Crystal; Symmetry; Case; Method; Remark; Ionization energy [eV]
BeSiP2; I-42d; (110) surface; ML-DFT-r2SCAN; -; 5.81
Ca4GeTe2; Pbam; (110) surface; ML-r2SCAN+rVV10; -; 3.14
NaTl3W2O8; P-3m1; (10-10) surface; ML-DFT-r2SCAN; -; 6.11
Ba₂VO₃(10-12) surface; P-3m1; -; ML-r2SCAN+U; -; 1.59
K₂Pt(CN)₄(110) surface; Imma; -; ML-DFT-r2SCAN; -; 6.14
YScO₃(011) surface; Cmcm; -; ML-DFT-r2SCAN; -; 6.38
NaLaSe2; R-3m; (10-14) surface; ML-DFT-r2SCAN; -; 5.12
NaCF₂(110) surface; Imm2; -; ML-DFT-r2SCAN; -; 6.17
YGa₆BiS₁₂(100) surface; P2₁/m; -; ML-DFT-r2SCAN; -; 6.20
YTa₃Bi₇As₁₅O₄₂(03-1) surface; P1; -; ML-DFT-r2SCAN; -; 5.64
KH2AsO4; Pna21; (110) surface; ML-DFT-r2SCAN; -; 6.66
PbTi₂S₆(311) surface; Pbcn; -; ML-DFT-r2SCAN; -; 5.96
Ca₄As₂O(001) surface; I4/mmm; -; ML-r2SCAN+rVV10; -; 3.58
KZnN(10-12) surface; P6₃/mmc; -; ML-r2SCAN+rVV10; -; 2.41
YTa₃N₆(100) surface; Pnma; -; ML-DFT-r2SCAN; -; 5.54
TlGaMo₂O₈(0001) surface; P-3m1; -; ML-r2SCAN+rVV10; -; 7.32
Ga₄Si₄C₇(0001) surface; P-3m1; -; ML-DFT-r2SCAN; -; 3.74
CdS(10-10) surface; P6₃mc; -; ML-r2SCAN+rVV10; -; 6.15
Bi₆ThO₁₂(11-20) surface; R3m; -; ML-DFT-r2SCAN; -; 4.92
C₉H₄FeN₂O₄(111) surface; P2₁/c; -; ML-DFT-r2SCAN; -; 4.25
LiFeSe₂(110) surface; I-42d; -; ML-DFT-r2SCAN; -; 5.88
Ba₂MgF₆(103) surface; Immm; -; ML-r2SCAN+rVV10; -; 7.93
Li₃MoN₃(010) surface; Cc; -; ML-DFT-r2SCAN; -; 4.30
CaTm₂Se₄(001) surface; Pnma; -; ML-DFT-r2SCAN; 4f levels left out; 5.99
BaSc₄Se₇(230) surface; Pmn2₁; -; ML-DFT-r2SCAN; -; 5.41
Na3La3TlPo6BiSe2; P1; (01-1) surface; ML-r2SCAN+rVV10; -; 4.64
Na₅SrCeLuF₁₄(110) surface; Pna2₁; -; ML-r2SCAN+rVV10; -; 7.33
RbCuBeTe₂(201) surface; Cmme; -; ML-DFT-r2SCAN; -; 4.18
BiAsO₃(001) surface; P2₁/c; -; ML-r2SCAN+D4; -; 5.68
Mn(NO₃)₂(010) surface; Cmc2₁; -; ML-r2SCAN+U+rVV10; -; 7.15
ordered BeSe₀.₅S₀.₅(001) surface; P-4m2; -; ML-DFT-r2SCAN; -; 6.19
Ba₂Mg₃H₁₀(10-1) surface; C2/m; -; ML-DFT-r2SCAN; -; 5.38